Properties predicted by machine learning for possibly hypothetical materials:

monoclinic Ca4Sn7Ge7Bi3Sb15 (space group C2/c) | ML-r²SCAN | reflectance at the dip: 52.9 %
SrAg5Tl2 (space group Immm) | ML-r²SCAN | reflectance at the dip: 58.7 %
orthorhombic BaPtZn2Al (space group Imm2) | ML-r²SCAN | reflectance at the dip: 47.4 %
Y3Ag4Ga2 (space group Pca21) | ML-r²SCAN | reflectance at the dip: 43.8 %
CaPdZn (space group P-62m) | ML-r²SCAN | reflectance at the dip: 45.5 %
cubic KIrAl2 (space group Fm-3m) | ML-r²SCAN | reflectance at the dip: 31.7 %
Ge2GaS3 (space group Imm2) | ML-r²SCAN | reflectance at the dip: 31.8 %
CaCoAgCu (space group P4/nmm) | ML-r²SCAN | reflectance at the dip: 52.6 %
cubic BaNi4Sb12 (space group Im-3) | ML-r²SCAN | reflectance at the dip: 54.8 %
orthorhombic La3Al5ZnCo4Cu2 (space group Pmma) | ML-r²SCAN | reflectance at the dip: 47.4 %
MgMn2Ga (space group I4/mmm) | ML-r²SCAN | reflectance at the dip: 46.2 %
YPd5Ge2 (space group P4/mmm) | ML-r²SCAN | reflectance at the dip: 48.4 %